# Estimates from a network trained on simulations for materials that may not exist (not simulated directly)

* Sr3MnTi2O8 (space group P-3m1): ML-r2SCAN+U shifted to the HSE06 gap Abbe coefficient 33